Rough figures, taken from calculations and perturbed at random

{"compound": "ferroelectric orthorhombic HfO2", "system": "nitrogen atom occupying an oxygen lattice site paired with interstitial hydrogen", "method": "approximate HSE06", "binding energy of the complex (positive = bound) for N_O^{+} + H_i^{+} ⇌ (N_O-H_i)^{2+} [eV]": 0.44}
{"compound": "zinc-blende ZnSe", "system": "selenium–zinc divacancy", "method": "approximate HSE06", "binding energy of the complex (positive = bound) for neutral defects [eV]": 4.03}